ML-r²SCAN with HSE06's shift predicts that non-crystalline 75SiO2-18.1Na2O-6.9P2O5 (mol%) (remark: a learned potential made the glass; this method failed a lab check) has a predicted optical band gap (Tauc) of 6.39 eV. ML-r²SCAN+rVV10 predicts that the As(01-12)/ML Sb2Te3 junction has an unrelaxed separation energy per unit area of 0.35 J/m^2.